Estimated by a model fitted to DFT

Calculations on Pm-3m LiTl(100) on P-6m2 MoP(10-11) with estimated r2SCAN+rVV10 yield a work of separation per unit area of 2.03 J/m2.